Approximate values from a learned model for materials that may not exist:

Calculations on Pu2TeI2 (space group P63/mcm, hexagonal) with ML-r2SCAN+rVV10 yield a total magnetic moment per atom of 1.857 μ_B/atom.
Calculations on RuCF8 (space group P-43m, cubic) with ML-rev-vdW-DF2 yield a total magnetic moment per atom of 0.000 μ_B/atom.
Calculations on Sc9O6N4H4 (space group P3m1, trigonal) with ML-DFT (r2SCAN) yield a total magnetic moment per atom of 0.000 μ_B/atom.
With ML-DFT (r2SCAN), we obtain for MoP2 (molybdenum diphosphide) (space group Pnma, orthorhombic) a total magnetic moment per atom of 0.000 μ_B/atom.
With ML-r2SCAN+rVV10, we obtain for ZnGa2S2 (space group P3m1, trigonal) a total magnetic moment per atom of 0.000 μ_B/atom.
With ML-DFT (r2SCAN), we obtain for Mn2Si3Ag5Rh4 (space group I4/mmm, tetragonal) a total magnetic moment per atom of 0.001 μ_B/atom.
With ML-DFT (r2SCAN), we obtain for Sc5RhCu9 (space group Cm, monoclinic) a total magnetic moment per atom of 0.001 μ_B/atom.
With ML-hybrid DFT (HSE06), we obtain for Ca8FeCu7SnF34 (space group R3m) a total magnetic moment per atom of 0.081 μ_B/atom.
With ML-DFT (r2SCAN), we obtain for Ti9SnSi2C6 (space group P-3m1, trigonal) a total magnetic moment per atom of 0.000 μ_B/atom.
With ML-hybrid DFT (HSE06), we obtain for Ba3Sn4SeO2 (space group Imma, orthorhombic) a total magnetic moment per atom of 0.000 μ_B/atom.
Calculations on MnIrGa (space group P63/mmc) with ML-DFT (r2SCAN) yield a total magnetic moment per atom of 0.001 μ_B/atom.
With ML-r2SCAN+U, we obtain for Sr2Ta3O8 (space group P-1) a total magnetic moment per atom of 0.001 μ_B/atom.